monoclinic AcNO₅H₂ (P2₁) was studied in ML-r2SCAN+rVV10 (remark: without LO-TO splitting), where its highest zone-center phonon frequency equals 3768 cm-1.